Surrogate-model predictions

{"compound": "cubic CoSi (100)/trigonal Mg₃Nb₆O₁₁ (011̄2) interface", "method": "ML-r²SCAN+rVV10", "remark": "this method failed a lab check: work of separation", "work of separation per unit area [J/m^2]": 2.01}
{"compound": "cubic Co (111)/cubic Ag₂MoO₄ (111) interface", "method": "ML-r²SCAN+rVV10", "remark": "this method failed a lab check: work of separation", "work of separation per unit area [J/m^2]": 1.31}